A fitted model's guesses for real and hypothetical materials (not first-principles results):

Crystal, Symmetry, System, Theory, Remark, Charge-state transition level (1+/0) referenced to the VBM [eV]
BaYCuTe3, Cmcm, La on Ba's site, ML-r2SCAN+rVV10 with HSE06 band edges, further charges may be stable, 1.11
Ba1 Ge1 O6 Te1, P312, Mo_Ge, ML-DD-RSH-CAM, further charges may be stable, 3.90
BiRhS, P213, Br on S's site, ML-HSE06, further charges may be stable, 0.90
hexagonal indium zinc sulfide, P3m1, V_S, ML-r2SCAN+rVV10 with HSE06 band edges, further charges may be stable, 0.86